Estimates for ideal, clean interfaces

Calculations on La(111) (Fm-3m) on a NiGe(001) (Pnma) substrate with surrogate r2SCAN+rVV10 yield a work of separation of 2.9 J/m².

With surrogate r2SCAN+rVV10, we obtain for Fm-3m NbN(100) on P63/mmc WB2(0001) a work of separation of 3.5 J/m².

Calculations on Na(110) deposited on Sr-terminated cubic perovskite-type SrVO3(001) with surrogate r2SCAN+rVV10 (remark: this method has passed no lab check, and failed one on pairs that react) yield a work of separation of 0.5 J/m².

Calculations on AlN(0001)A (P63mc) on a TcP3(100) (Pnma) substrate with surrogate r2SCAN+rVV10 yield a work of separation of 3.6 J/m².

Calculations on SrSn(010) (Cmcm) on a Pd3Sn(111) (Pm-3m) substrate with surrogate r2SCAN+rVV10 yield a work of separation of 1.6 J/m².

Calculations on P42/mnm ZnF2(100) on Pm-3m LaAlO3(110) with surrogate r2SCAN+rVV10 yield a work of separation of 2.1 J/m².

With surrogate r2SCAN+rVV10, we obtain for Hf(0001) (P63/mmc) on a PdHg(110) (P4/mmm) substrate a work of separation of 3.6 J/m².

Calculations on LaS(100) (Fm-3m) on a Ta(100) (Im-3m) substrate with surrogate r2SCAN+rVV10 yield a work of separation of 1.9 J/m².

With surrogate r2SCAN+rVV10, we obtain for R-3m Bi2Te2S(0001) on P63/mmc Al5C3N(0001) a work of separation of 0.4 J/m².

With surrogate r2SCAN+rVV10, we obtain for AuZn(100) (Pm-3m) on a CdAs2O6(10-12) (P-31m) substrate (remark: this method failed a lab check: work of separation) a work of separation of 2 J/m².

With surrogate r2SCAN+rVV10, we obtain for TiTe2(0001) (P-3m1) on a SrSb2O6(10-11) (P-31m) substrate (remark: this method failed a lab check: work of separation) a work of separation of 0.3 J/m².

Calculations on Mo3Al2C(110) (P4132) on a Sr3SiO(001) (Pnma) substrate with surrogate r2SCAN+rVV10 (remark: this method failed a lab check: work of separation) yield a work of separation of 2 J/m².

With surrogate r2SCAN+rVV10, we obtain for Pd(100) (Fm-3m) on a K2SnCl6(100) (Fm-3m) substrate (remark: this method failed a lab check: work of separation) a work of separation of 0.5 J/m².

With surrogate r2SCAN+rVV10, we obtain for R-3m RbLaO2(0001) on R-3m CdCl2(0001) a work of separation of 0.2 J/m².

With surrogate r2SCAN+rVV10, we obtain for R3c BiAlO3(11-20) on P3121 Te(10-10) a work of separation of 0.3 J/m².

With surrogate r2SCAN+rVV10, we obtain for HoRh(110) (Pm-3m) on a CuAl2(110) (I4/mcm) substrate a work of separation of 2.9 J/m².

Calculations on HfSi(001) (Pnma) on a Nb2B3(010) (Cmcm) substrate with surrogate r2SCAN+rVV10 yield a work of separation of 3.7 J/m².

Calculations on TaMoN(001) (P4/nmm) on a ZrRh3(100) (Pm-3m) substrate with surrogate r2SCAN+rVV10 yield a work of separation of 3 J/m².

Calculations on ErMg(111) (Pm-3m) on a TiSi2(001) (Fddd) substrate with surrogate r2SCAN+rVV10 yield a work of separation of 2.7 J/m².

Calculations on F-43m SiC(110) on Ia-3 Gd2O3(110) with surrogate r2SCAN+rVV10 yield a work of separation of 1.8 J/m².

Calculations on TlBr(110) (Pm-3m) on a WS2(0001) (P63/mmc) substrate with surrogate r2SCAN+rVV10 yield a work of separation of 0.3 J/m².

With surrogate r2SCAN+rVV10, we obtain for P63/mmc Be(0001) on P-4m2 AlGaAs2(100) [zincblende (110)] (remark: this method failed a lab check: work of separation) a work of separation of 1.4 J/m².

With surrogate r2SCAN+rVV10, we obtain for P42/mnm RuO2(100) on F-43m ZnTe(100) (remark: this method failed a lab check: work of separation) a work of separation of 0.8 J/m².

With surrogate r2SCAN+rVV10, we obtain for Cmce KO(110) on P-3m1 La2O2Se(01-11) a work of separation of 0.7 J/m².

With surrogate r2SCAN+rVV10, we obtain for YGe3(010) (Cmcm) on a TiSb2(101) (I4/mcm) substrate a work of separation of 1.9 J/m².

Calculations on ScPO4(110) (I41/amd) on a ZnF2(101) (P42/mnm) substrate with surrogate r2SCAN+rVV10 yield a work of separation of 1.2 J/m².

With surrogate r2SCAN+rVV10, we obtain for Fm-3m SnF3(100) on I-42d CuPN2(101) a work of separation of 0.8 J/m².

With surrogate r2SCAN+rVV10, we obtain for CuAl(11-2) (C2/m) on a SrCuAs(10-10) (P63/mmc) substrate (remark: this method failed a lab check: work of separation) a work of separation of 1.7 J/m².

Calculations on CaAg(001) (Cmcm) on an Yb(111) (Fm-3m) substrate with surrogate r2SCAN+rVV10 yield a work of separation of 1.5 J/m².

With surrogate r2SCAN+rVV10, we obtain for K2PtCl6(111) (Fm-3m) on a MgAl2C2(0001) (P-3m1) substrate a work of separation of 0.9 J/m².

Calculations on ScAl3(100) (Pm-3m) on a Cu2ZnSnSe4(100) (I-4) substrate with surrogate r2SCAN+rVV10 (remark: this method failed a lab check: work of separation) yield a work of separation of 1.7 J/m².

With surrogate r2SCAN+rVV10, we obtain for Al(001) deposited on MoN-terminated δ-MoN-type MoN(11−20) (remark: this method has passed no lab check, and failed one on pairs that react) a work of separation of 3.3 J/m².